Approximate values: calculated results with some random noise added.

Approximate HSE06 hybrid DFT predicts the metastable Ec − ε(2+/1+) for Al on Zn's site next to a vacancy of O in wurtzite ZnO (P63mc) to be 1.20 eV.
The predicted E_bind for neutral defects (energy released on pairing) for the sulfur–selenium complex (S_P–Se_P) in zinc-blende InP, using approximate HSE06 hybrid DFT, is about -0.43 eV.
For Al- or Ga-site In at the Al0.25Ga0.75N-on-GaN(0001) interface (2.85×10¹⁴ per cm²), the dopant energy on the Ga sublattice deep inside GaN, relative to the primary interface site at the approximate r2SCAN meta-GGA level of theory is 0.06 eV.
Evaluating the ε(0/1−) − Ev for the magnesium–nitrogen complex (Mg_Zn–N_O) in wurtzite ZnO (No. 186) with approximate PBE0 gives about 1.71 eV.
When As on Si's site next to B on C's site in 4H-SiC (P63mc) is treated with approximate HSE06 hybrid DFT, the E_bind for neutral defects (energy released on pairing) is 3.98 eV.
For a system consisting of F on O's site next to Sb on Sn's site in rutile SnO2 (P42/mnm), the approximate HSE06 hybrid DFT E_bind for F_O^1+ + Sb_Sn^1+ → (F_O–Sb_Sn)^2+ (energy released on pairing) is about -0.7 eV.
Approximate HSE06 hybrid DFT predicts the Em along [1 0 0] for bromine diffusing interstitially in ordered ferroelectric HfZrO4 (q = -1) (remark: In r2SCAN a form with the displaced host atom further from the guest, or the host further rearranged, lies up to 0.6 eV below the lowest compact form) to be about 1.00 eV.
Here the Em along [0 0 1] for fluorine diffusing interstitially in rutile SnO2 (q = -1) is given by approximate HSE06 hybrid DFT as 0.09 eV.
For the upper limit of the migration energy for three-dimensional diffusion of F migration by the interstitial mechanism in HfZrO4 (Pc, ordered ferroelectric, charge -1), approximate r2SCAN meta-GGA yields about 2.4 eV.
Next is a CoSi(110) contact to CuAlTe2(110) (remark: this method failed a lab check: a barrier's change between two metals on one substrate), where approximate r2SCAN+rVV10 with HSE06 band edges puts the hole barrier height at 0.91 eV.
The approximate HSE06 hybrid DFT number for the metastable Ec − ε(1−/2−) of the aluminum–fluorine complex (Al_Si–F_i) in 4H-SiC is about 1.5 eV.
We consider the boron–vacancy complex (B_Si–V_N) in β-Si3N4, for which the approximate PBE0 ε(2+/0) − Ev is about 1.10 eV.
The approximate r2SCAN (Ansatz, relaxing) functional places the GB segregation energy E_seg per defect for a Σ3(111) boundary in iridium containing an interstitial carbon impurity at site 1 at about -0.2 eV.
The approximate r2SCAN+rVV10 with HSE06 band edges value of the conduction band offset Ec(top layer) − Ec(bottom layer) for PtTeS on TiNBr is about 0.02 eV.
The entry for Ti(10-11)/cubic CdS(110) (remark: this method failed a lab check: work of separation) records the approximate r2SCAN+rVV10 ideal work of separation (W_sep) as about 2.4 J/m^2.
The predicted Ec − ε(1+/0) for the sulfur–carbon complex (S_Si–C_i) in diamond cubic Si (remark: S_Si–C_i(0) can rearrange into a lower defect; S_Si–C_i(0) has rearranged away from the named sites; S_Si–C_i can rearrange into a lower defect), using approximate HSE06 hybrid DFT, is 0.79 eV.
